Estimates, from a fitted model

For each compound: ML-estimated formation enthalpy per atom [eV/atom]; ML-estimated Vickers hardness [gigapascals]
CsGaBr4: -1.50, 0.58
AgIO2Cl2: -0.44, 0.9
La4Si3 (I-43d, No. 220): -0.75, 3.7
RbCoO2 (R-3m, No. 166): -1.46, 4.7
Lu5SiH3O8: -3.02, 9
LiFeSe2: -0.76, 1.1
Dy4Hf4WO17: -3.62, 9
Li6Al4Au3: -0.46, 2.6
RbFe5W4O20: -2.03, 6.9
Ta2P: -0.76, 13
CeYO3: -3.89, 8
NbSn5: -0.14, 1.9
Pb0.7Mn0.3F2: -2.53, 1.3
Ag2Ge5: 0.08, 3.3
SbI4 (I41/amd): -0.21, 0.53
EuGa6: -0.36, 3.5
PdIr2.9Os0.1: 0.04, 2.1
Ag3WNO3: -0.79, 2.5
Rb4Lu2TeSe4: -1.66, 1.2
Rb2RuF6: -2.56, 2.1
AsH4As3: 0.14, 1.3
BaPdO3: -1.72, 5.1
GdCoO2.9383Ge0.0297: -2.60, 11
KZrS3: -1.67, 1.9
Sr6Cr6Ir2O19: -2.50, 11
CaCd2: -0.32, 2.1
V8Pt (I4/mmm, No. 139): -0.23, 6.2
InCuPd2: -0.46, 3.5
TlIr2F7: -1.60, 3.5
Cs4Ir3Se17Tb6: -1.43, 2.4
Ti3N2: -1.59, 12
Ba2Se: -1.60, 0.9